1. Gd3YGe2O10 (space group P21/c): ML-r2SCAN vibrational free energy F_vib at T = 1000 K -238 meV per atom